ordered Cd0.2Zn0.8Te (space group I-4m2, No. 119), Te vacancy by ML-DD-RSH-CAM (remark: further charges may be stable) -> (+1/0) thermodynamic transition level above the valence band edge 0.92 eV
sodium monophosphide (NaP) (space group P2_12_12_1, No. 19), P-site N by ML-r2SCAN with HSE06 band edges (remark: further charges may be stable) -> (+1/0) thermodynamic transition level above the valence band edge 0.14 eV
copper(I) tetrathiomolybdate (Cu2MoS4) (space group P-42m, No. 111), Cu-site Mg by ML-HSE06 (remark: further charges may be stable) -> (+1/0) thermodynamic transition level above the valence band edge 0.93 eV
BaZrN2 (space group P4/nmm, No. 129), Ba self-interstitial by ML-HSE06 (remark: further charges may be stable) -> (+1/0) thermodynamic transition level above the valence band edge 2.10 eV
MgBeTe2 (space group Pmn2_1, No. 31), Mg-on-Te antisite defect by ML-DD-RSH-CAM (remark: further charges may be stable) -> (+1/0) thermodynamic transition level above the valence band edge 1.78 eV
AgCd2GaSe4 (space group I-42m, No. 121), Cd-site In by ML-r2SCAN+rVV10 with HSE06 band edges (remark: further charges may be stable) -> (+1/0) thermodynamic transition level above the valence band edge 1.43 eV
SmBi2O4Br (space group P4/mmm, No. 123), Bi-on-Sm antisite defect by ML-r2SCAN with HSE06 band edges (remark: further charges may be stable; 4f levels left out) -> (+1/0) thermodynamic transition level above the valence band edge 0.53 eV
beta-LiAsSe2, As-site S by ML-HSE06 (remark: further charges may be stable) -> (+1/0) thermodynamic transition level above the valence band edge 0.58 eV